# Machine-learning estimates (not first-principles results)

At the ML-r2SCAN meta-GGA level, the (001) facet of SmBeGa2CuTe4 (P2_1/c) shows a specific surface energy of 0.3 J m-2. According to ML-r2SCAN+rVV10, the (10-12) facet of Er2CuSi3 (P6_3/mmc) has a specific surface energy of 1.6 J m-2.